Estimates for ideal, clean interfaces

perovskite Ti₃AlC(110) on orthorhombic Sr₂PdO₃(001) by ML-estimated r2SCAN+rVV10 (remark: this method failed a lab check: work of separation) -> ideal work of separation 3.09 J/m^2
TiN(001) on O-ended PtCoO2(0001) (delafossite structure) by ML-estimated r2SCAN+rVV10 (remark: this method has passed no lab check, and failed one on pairs that react) -> ideal work of separation 3.53 J/m^2
Fm-3m CoSi2(111) on P63/mmc NiSb(10-11) by ML-estimated r2SCAN+rVV10 -> ideal work of separation 2.62 J/m^2
hexagonal Be(0001) on cubic GeTe(110) by ML-estimated r2SCAN+rVV10 (remark: this method failed a lab check: work of separation) -> ideal work of separation 0.75 J/m^2
P6/mmm LaGa2(0001) on Fm-3m Cu(100) by ML-estimated r2SCAN+rVV10 -> ideal work of separation 2.85 J/m^2
Fm-3m Ni(111) on P6/mmm TaB2(10-12) by ML-estimated r2SCAN+rVV10 -> ideal work of separation 4.1 J/m^2
trigonal NiTe₂(0001) on CsCl-type SmRh(110) by ML-estimated r2SCAN+rVV10 -> ideal work of separation 1.89 J/m^2
Fm-3m Cu(100) on F-43m GaN(110) by ML-estimated r2SCAN+rVV10 (remark: this method failed a lab check: work of separation) -> ideal work of separation 1.93 J/m^2
Pm-3m ZrRh3(110) on P4/nmm SnO(001) by ML-estimated r2SCAN+rVV10 (remark: this method failed a lab check: work of separation) -> ideal work of separation 2.17 J/m^2
orthorhombic Cu₃Sn(001) on orthorhombic BaMgF₄(010) by ML-estimated r2SCAN+rVV10 (remark: this method failed a lab check: work of separation) -> ideal work of separation 0.31 J/m^2
fcc Rh(111) on rhombohedral CdCN₂(011̄2) by ML-estimated r2SCAN+rVV10 (remark: this method failed a lab check: work of separation) -> ideal work of separation 1.35 J/m^2
orthorhombic Ir₂Si(001) on hexagonal K₃Sb(0001) by ML-estimated r2SCAN+rVV10 (remark: this method failed a lab check: work of separation) -> ideal work of separation 1.23 J/m^2